Estimates for ideal, clean interfaces

{"compound": "PrH2(111) (Fm-3m) on a Ta2Si(112) (I4/mcm) substrate", "method": "surrogate r2SCAN+rVV10", "work of separation [J/m²]": 2.36}
{"compound": "Ni3Sn4(100) (C2/m) on a TaS2(0001) (P6_3/mmc) substrate", "method": "surrogate r2SCAN+rVV10", "work of separation [J/m²]": 1.62}